1. HgPt5 (Cmmm), (010) surface: ML-DFT (r2SCAN) E_vac − E_F 4.95 eV
2. 1T-TaSe2–single-layer MoTe2 interface: ML-r²SCAN+rVV10 with HSE06 band edges (remark: this method failed a lab check) n-type Schottky barrier 1.08 eV
3. CuZn2Al3O8 (R-3m, No. 166): ML-DFT (r2SCAN) electron band mass 6.4 m_0
4. Sr2P2S6 (P21/c), (12-2) surface, from the bulk band edges: ML-hybrid DFT (HSE06) valence band maximum below the vacuum level 6.65 eV
5. Mg2Si2Ag2HgS8 (Pca2_1, No. 29), N at the S position (N_S), under the most favorable growth conditions for the defect: ML-r²SCAN with HSE06 band edges (remark: further charges may be stable) defect formation energy at mid-gap 2.52 eV
6. Hf3PdSi7 (P2_1/m, No. 11): ML-DFT (r2SCAN) estimated VBM–CBM gap 0.00 eV
7. KLaMgBr6 (C2/m): ML-r²SCAN+rVV10 ΔH_f -2.00 eV per atom
8. B32.9Hf9.8O33.8N23.5 glass: ML-r²SCAN with HSE06's shift (remark: a learned potential made the glass; this method failed a lab check) estimated Tauc gap 4.36 eV